Estimates, from a fitted model

ML-estimated E_g [eV]
Si0.91TePb0.09: 0.9
Cu0.59Ga0.575Ge0.4032Sn0.0168S2: 2.3
HfCl3.99Br0.01: 5.1
Te0.91Se1.09W: 1.1
K3TcI7: 1.4
Tl6CuTe1.96Se0.04O10: 2.3
RbGaTi3O8: 3.3
LiAgSO4: 4.8